In place of calculations or measurements, all entries below give a machine-learned model's estimate of what the named method would yield. Some random noise has been added.

Note that the ML-r²SCAN bulk-to-interface transfer energy (dopant energy at the best interface site minus that in the semiconductor) for the Al_Si substitutional defect placed at the Er (hcp)-on-Si(100) interface (remark: an idealized interface) is -1.32 eV.
Estimated pair binding energy (neutral pair from neutral constituents, positive if bound) for the Cu–Hf complex (Cu_i–Hf_Ge) in diamond-cubic Ge (Fd-3m) (ML-HSE06): 0.9 eV.
The ML-HSE06 functional places the binding energy (isolated defects minus complex) for neutral pair from neutral constituents for a bismuth dopant on an oxygen site complexed with a nitrogen dopant on an oxygen site in rutile TiO2 at about 2.57 eV.
In the ML-r²SCAN description of Zn(0001) on W-terminated WC(0001) with fluorine at 0.56 monolayer coverage trapped beneath the film (remark: not checked against measurements), the impurity-modified work of separation is 0.4 J/m2.
If ML-HSE06 is used for Br on Si's site next to interstitial Hf in diamond cubic Si (Fd-3m), the resulting association energy for neutral defects (energy released on pairing) is 2.24 eV.
Note on Ni(111) on N-terminated Ta2N(-12-11) with chlorine at a dose of 1.3e15 cm^-2 where the two meet (remark: not checked against measurements): relaxed work of separation with ML-r²SCAN is 1.12 J/m2.
Note that the ML-r²SCAN interfacial dopant segregation energy for phosphorus occupying one Si site at the Sn (white tin)/Si(111) interface (remark: an idealized interface) is -0.8 eV.
In ML-r²SCAN, the segregation energy (best interface site versus semiconductor bulk, negative values favour pile-up) associated with the TiB/Si(100) heterointerface hosting one platinum atom in an interstitial position (remark: an idealized interface) is about -2.8 eV.
Here the binding energy (positive if they attract) (between neutral defects) for a substitutional Fe impurity at the B site complexed with an Al interstitial defect (Fe_B–Alᵢ) in hexagonal BN is given by ML-HSE06 as 5.1 eV.
Result for the complex formed by interstitial manganese and a tantalum-for-germanium substitution in α-quartz GeO₂ (P3₁21), ML-HSE06 level, E_bind (neutral pair from neutral constituents, energy cost of separating the pair): 0.55 eV.
For an interstitial oxygen atom placed at the V3Ge-on-SiGe(110) interface (remark: an idealized interface), the ML-r²SCAN interface segregation energy (referenced to the dopant inside the semiconductor, negative if the best interface site attracts it) is -1.30 eV.
For a single chromium interstitial at the Mg/Ge(100) interface (remark: an idealized interface), ML-r²SCAN gives the segregation energy per dopant atom as -1.8 eV.
